In place of calculations or measurements, all entries below give a machine-learned model's estimate of what the named method would yield. Some random noise has been added.

Entry for the S interstitial at the interface between Hf5Si3 (Mn5Si3 type) and Ge(001) (remark: an idealized interface): estimated r2SCAN segregation energy per atom (most stable interface position minus a position inside the semiconductor) = -2.3 eV.
Estimated r2SCAN predicts the dopant segregation energy (best interface site relative to the semiconductor interior, negative if the interface is preferred) for an extra C atom between lattice sites at the Pt3Pb/Si(001) interface (remark: an idealized interface) to be about -1.4 eV.
Note that the estimated r2SCAN minimum segregation energy (interface minus semiconductor interior, at the most favourable site) for one Cl atom in an interstitial position at the interface that SiGe(001) forms with Ti3Sb (remark: an idealized interface) is -4.19 eV.
We consider the Ti_i defect at the MoSi2/Ge(110) interface (remark: an idealized interface), for which the estimated r2SCAN interfacial segregation energy is about -2.3 eV.
What does estimated r2SCAN give for the bulk-to-interface segregation energy of an interface between W and Si(001) containing Sb occupying one Si site (remark: an idealized interface)? -1.2 eV.
Question: For N substituting for Si at the Si(110) face beneath a layer of Ta (remark: an idealized interface), what is the interface segregation energy (lowest-energy interface site minus semiconductor bulk site) in estimated r2SCAN? Answer: about -4.22 eV.
The predicted segregation energy (minimum dopant energy over interface sites minus its energy within the semiconductor) for the Zn_Si substitutional defect at the junction of Mo8P5 and Si(111) (remark: an idealized interface), using estimated r2SCAN, is about -1.9 eV.
Question: For C on a host lattice site at the interface of SiGe(110) with an overlayer of Fe3Si (D03) (remark: an idealized interface), what is the segregation energy (final minus initial energy as the dopant leaves the semiconductor interior for the best interface site) in estimated r2SCAN? Answer: about -0.2 eV.
Estimated interface segregation energy for the C_i defect where RhGe (MnP type) meets Si(001) (remark: an idealized interface) (estimated r2SCAN): about -2.2 eV.
Note on the N interstitial sitting between the GdSi2 film and the Si(001) surface (remark: an idealized interface): minimum segregation energy (interface minus semiconductor interior, at the most favourable site) with estimated r2SCAN is -3.17 eV.
The entry for an extra vanadium atom between lattice sites located at the Si(001)/Ni2Ga3 boundary (remark: an idealized interface) records the estimated r2SCAN segregation energy (energy change on moving the dopant from inside the semiconductor to its most stable interface site) as -1.8 eV.
The estimated r2SCAN value of the interfacial segregation energy for the Mn_i defect at the boundary between Si(001) and a film of PtIn2 (remark: an idealized interface) is -1.65 eV.
We consider the vanadium interstitial where Cu meets Si(001) (remark: an idealized interface), for which the estimated r2SCAN interfacial dopant segregation energy is -1.04 eV.
Q: What is the estimated r2SCAN segregation energy for a single Fe interstitial at the interface of Si(111) with an overlayer of NbNi3 (relaxed from COD 1522733) (remark: an idealized interface)? A: about -1.7 eV.
The estimated r2SCAN prediction for the segregation energy per dopant atom of Pd at an interstitial site in the interfacial region of Zn (hcp)/Ge(001) (remark: an idealized interface) is -2.6 eV.
With exchange and correlation described by estimated r2SCAN, the segregation energy per dopant atom for the Ca5Si3/Ge(111) interface with an extra Cl atom between lattice sites (remark: an idealized interface) is about -6.4 eV.
